Approximate values from a learned model for known or invented materials (not first-principles results).

When ScZr6Zn (#38) is calculated with ML-r2SCAN, the Im ε_inter at ħω = 1.25 eV is 41.
We ran ML-r2SCAN on Y2Te3AlSi4 (#115) and found that its Im ε_inter at ħω = 1.25 eV is 14.
We ran ML-r2SCAN on CaAg2Pd8 (#12) and found that its Im ε_inter at ħω = 1.25 eV is 32.
We ran ML-r2SCAN on CrPdAu (#107) and found that its Im ε_inter at ħω = 1.25 eV is 30.
When Au8In (#139) is calculated with ML-r2SCAN, the Im ε_inter at ħω = 1.25 eV is 6.
When AgIn3 (P4/mmm) is calculated with ML-r2SCAN, the Im ε_inter at ħω = 1.25 eV is 43.
When AlNb4Se4S4 (#216) is calculated with ML-r2SCAN, the Im ε_inter at ħω = 1.25 eV is 2.0.
When ScVGa (#194) is calculated with ML-r2SCAN, the Im ε_inter at ħω = 1.25 eV is 25.
When Y3PdGa12 (#123) is calculated with ML-r2SCAN, the Im ε_inter at ħω = 1.25 eV is 48.
When Zr6Sn2N (#139) is calculated with ML-r2SCAN, the Im ε_inter at ħω = 1.25 eV is 30.
When Cu6Ru2BiTe3 (#12) is calculated with ML-r2SCAN+rVV10, the Im ε_inter at ħω = 1.25 eV is 24.
We ran ML-r2SCAN on Mg2Pd9Pt (#123) and found that its Im ε_inter at ħω = 1.25 eV is 34.
We ran ML-r2SCAN on SrCu2Ti5 (#71) and found that its Im ε_inter at ħω = 1.25 eV is 32.
We ran ML-r2SCAN+rVV10 on Co3AlSe8 (#12) and found that its Im ε_inter at ħω = 1.25 eV is 15.
When Ca2Co2Rh3Si4 (#69) is calculated with ML-r2SCAN, the Im ε_inter at ħω = 1.25 eV is 26.
We ran ML-r2SCAN on La2Ir3PtCu4 (#115) and found that its Im ε_inter at ħω = 1.25 eV is 37.
When Ba2PtSn2 (#12) is calculated with ML-r2SCAN, the Im ε_inter at ħω = 1.25 eV is 14.
When CaLa2Mg2Sc4Sn6 (#55) is calculated with ML-r2SCAN, the Im ε_inter at ħω = 1.25 eV is 21.
We ran ML-r2SCAN on LaAgZnAs2 (#119) and found that its Im ε_inter at ħω = 1.25 eV is 13.
When Li2ScRh (#215) is calculated with ML-r2SCAN, the Im ε_inter at ħω = 1.25 eV is 25.
When Zn5Pd4In (P312) is calculated with ML-r2SCAN, the Im ε_inter at ħω = 1.25 eV is 14.
We ran ML-r2SCAN+rVV10 on Sr3AgN (#194) and found that its Im ε_inter at ħω = 1.25 eV is 5.2.
We ran ML-r2SCAN on Pt2PdSn (#123) and found that its Im ε_inter at ħω = 1.25 eV is 40.
We ran ML-r2SCAN on NbRh2Cu (#62) and found that its Im ε_inter at ħω = 1.25 eV is 39.